Estimates for ideal, clean interfaces

According to ML-r2SCAN+rVV10, cubic ZrIr₃(111) on top of tetragonal KAgO(101) (remark: this method failed a lab check: work of separation) has a work of separation (WoS) of 1.67 J m-2.

According to ML-r2SCAN+rVV10, Fm-3m Co2FeSi(100) on Ibam SiS2(110) (remark: this method failed a lab check: work of separation) has a work of separation (WoS) of 0.72 J m-2.

At the ML-r2SCAN+rVV10 level, tetragonal Zr₃Si(100) on top of orthorhombic perovskite NaMgF₃(010) (remark: this method failed a lab check: work of separation) shows a work of separation (WoS) of 1.2 J m-2.

At the ML-r2SCAN+rVV10 level, C11b TaNi₂(110) on top of hexagonal YCu₅(101̄0) shows a work of separation (WoS) of 3.42 J m-2.

According to ML-r2SCAN+rVV10, tetragonal TiAl(101) on top of hcp Er(101̄0) has a work of separation (WoS) of 2.74 J m-2.

At the ML-r2SCAN+rVV10 level, orthorhombic perovskite SrRuO₃(010) on top of cubic ZnS(100) (remark: this method failed a lab check: work of separation) shows a work of separation (WoS) of 1.62 J m-2.

According to ML-r2SCAN+rVV10, NaCl-type TbAs(100) on top of trigonal BaMg₂Sb₂(0001) (remark: this method failed a lab check: work of separation) has a work of separation (WoS) of 0.84 J m-2.

At the ML-r2SCAN+rVV10 level, hexagonal Be(0001) on top of anti-ThCr2Si2-type Gd₂BiO₂(001) shows a work of separation (WoS) of 2.38 J m-2.

According to ML-r2SCAN+rVV10, tetragonal Mo₅Si₃(110) on top of orthorhombic Ba₂ZnSb₂(010) (remark: this method failed a lab check: work of separation) has a work of separation (WoS) of 1.33 J m-2.

At the ML-r2SCAN+rVV10 level, cubic KMgF₃(110) on top of cubic InSb(110) shows a work of separation (WoS) of 0.4 J m-2.

At the ML-r2SCAN+rVV10 level, Pm-3m VTc(100) on Pmn21 Ag3PS4(100) (remark: this method failed a lab check: work of separation) shows a work of separation (WoS) of 3.45 J m-2.

According to ML-r2SCAN+rVV10, Ni(001) on a RhSi(001) substrate (remark: this method has passed no lab check, and failed one on pairs that react) has an interfacial cleavage energy of 3.79 J m-2.

At the ML-r2SCAN+rVV10 level, Cmcm Y3Ge4(001) on Fm-3m Na2Te(110) (remark: this method failed a lab check: work of separation) shows a work of separation (WoS) of 0.87 J m-2.

According to ML-r2SCAN+rVV10, monoclinic Ba₂TiO₄(101̄) on top of orthorhombic GdScO₃(100) has a work of separation (WoS) of 1.66 J m-2.

According to ML-r2SCAN+rVV10, B2 ThTe(110) on top of face-centered cubic Pd(100) has a work of separation (WoS) of 3.93 J m-2.

At the ML-r2SCAN+rVV10 level, cubic Si(111) on top of tetragonal CsN₃(100) shows a work of separation (WoS) of 0.67 J m-2.

According to ML-r2SCAN+rVV10, tetragonal Ti₅Se₄(100) on top of cubic V₃Si(100) has a work of separation (WoS) of 1.87 J m-2.

According to ML-r2SCAN+rVV10, face-centered cubic Pd(100) on top of cubic FeS₂(100) (remark: this method failed a lab check: work of separation) has a work of separation (WoS) of 2.55 J m-2.

At the ML-r2SCAN+rVV10 level, trigonal NiTe₂(0001) on top of tetragonal Y₂BiO₂(101) shows a work of separation (WoS) of 0.91 J m-2.

At the ML-r2SCAN+rVV10 level, cubic ScB₁₂(111) on top of cubic ScAs(100) shows a work of separation (WoS) of 2.42 J m-2.

According to ML-r2SCAN+rVV10, Fm-3m SrO(100) on Fm-3m GeTe(100) has a work of separation (WoS) of 0.6 J m-2.

At the ML-r2SCAN+rVV10 level, P63/mmc PtSn(10-10) on Pnma Pt2Ge3(001) shows a work of separation (WoS) of 1.86 J m-2.

At the ML-r2SCAN+rVV10 level, tetragonal Ta₂Se(001) on top of tetragonal Mo₂N(001) shows a work of separation (WoS) of 1.15 J m-2.

According to ML-r2SCAN+rVV10, B2 TmTl(110) on top of cubic GaN(110) (remark: this method failed a lab check: work of separation) has a work of separation (WoS) of 2.18 J m-2.